Compound & Symmetry & Functional & Conduction-band effective mass [m_e] \\
\hline
CuZn$_{2}$TeO$_{6}$ & P6$_{3}$/mmc & ML-r²SCAN & 5 \\